However they are worded, all statements below give machine-learned estimates of the named method's results, not calculations or measurements. Some random noise has been added.

What does surrogate HSE06 give for the neutral-pair binding energy of a vacant Te site as a nearest neighbour of vanadium on the Zn sublattice in zinc-blende ZnTe? 0.72 eV.
We report the surrogate HSE06 binding energy (drop in energy from two distant neutral defects to one neutral pair) for a single In atom replacing Cd and As substituting for Te on neighbouring sites in zinc-blende CdTe as 1.5 eV.
Within the surrogate HSE06 approximation, the binding energy for an extra Ni atom between lattice sites in the first coordination shell of a single Sb vacancy in GaSb (remark: all defects neutral) takes the value 2.5 eV.
For reference, the surrogate r2SCAN interfacial segregation energy for an extra Hf atom between lattice sites at the Sn/Si(111) interface (remark: an idealized interface) is about -1.84 eV.
Question: For an interstitial O atom at the interface of Pt2Ge (Fe2P type) on Si(111) (remark: an idealized interface), what is the dopant segregation energy in surrogate r2SCAN? Answer: about -0.7 eV.
At the surrogate r2SCAN level, the relaxed separation energy per unit area for K(110) in contact with MgO(110) (rock salt structure) across an interface containing H at a dose of 7.1e14 cm^-2 (remark: not checked against measurements) is about 1.4 J/m².
Within the surrogate HSE06 approximation, the binding energy (drop in energy from two distant neutral defects to one neutral pair) for the P-on-O substitution immediately neighbouring Au at an interstitial site in BeO (P63mc) takes the value 2.22 eV.
Applied to the 1NN complex of a single W atom replacing Ge with the Fe_Ge substitutional defect in SiGe, surrogate HSE06 gives the pair dissociation energy (energy needed to split the neutral pair into isolated neutral defects) as 0.32 eV.
According to surrogate HSE06, the pairwise binding energy for one Cd atom in place of a host Ge atom and Te substituting for Ge on neighbouring sites in germanium (remark: all defects neutral) equals 2.3 eV.
Within the surrogate r2SCAN approximation, the work of separation after relaxation for a film of W(110) on TaN(110) (rock salt structure) with 12.2 atoms/nm² of F at the interface (remark: not checked against measurements) takes the value 0.4 J/m².
The table lists the surrogate HSE06 pair binding energy for a defect pair in SnO with interstitial Cu next to the S interstitial (remark: all defects neutral) as 0.4 eV.
The surrogate r2SCAN data give the segregation energy (energy change on moving the dopant from inside the semiconductor to its most stable interface site) for Ti3Cu4 on Si(001) with a single W interstitial at the interface (remark: an idealized interface) as -2.7 eV.
